# Learned estimates of DFT results (not simulated directly)

MnRhGe (space group P63/mmc, No. 194), (11-20) slab
functional: ML-DFT-r2SCAN
work function φ: 4.63 eV

VWReB6 (space group R-3m, No. 166), (10-11) slab
functional: ML-r2SCAN+rVV10
work function φ: 4.98 eV

ScMg5Pt6 (space group Cmmm, No. 65), (131) slab
functional: ML-r2SCAN+rVV10
work function φ: 4.29 eV

Zr6Al2Si4Hg9F27 (space group P-3m1, No. 164), (0001) slab
functional: ML-r2SCAN+D4
work function φ: 4.44 eV

HfPd8 (space group I4/mmm, No. 139), (411) slab
functional: ML-DFT-r2SCAN
work function φ: 4.75 eV

Ca3PdAl3 (space group C2/m, No. 12), (20-1) slab
functional: ML-DFT-r2SCAN
work function φ: 2.65 eV

Ba8IrAu2 (space group C2/m), (51-1) surface
functional: ML-DFT-r2SCAN
work function φ: 2.35 eV

Fe3Pd4 (space group I4/mmm, No. 139), (100) slab
functional: ML-DFT-r2SCAN
work function φ: 4.38 eV

RhOsP4 (space group P2/m, No. 10), (10-2) slab
functional: ML-r2SCAN+rVV10
work function φ: 5.22 eV

elemental antimony (space group R-3m, No. 166), (0001) slab
functional: ML-DFT-r2SCAN
work function φ: 4.24 eV

CaHfTlCrS3 (space group P4/nmm, No. 129), (001) slab
functional: ML-DFT-r2SCAN
work function φ: 3.08 eV

thorium disilicide (space group P6222, No. 180), (11-20) slab
functional: ML-DFT-r2SCAN
work function φ: 3.61 eV